| Compound | Functional | Remark | Electron barrier height [eV] |
|---|---|---|---|
| cubic MgPd(110)/β-YSF(0001) | ML-r2SCAN+rVV10 with HSE06 band edges | this method failed a lab check | 0.55 |
| tetragonal TiSb2(110)/cubic BaO(100) | ML-r2SCAN+rVV10 with HSE06 band edges | this method failed a lab check | 0.68 |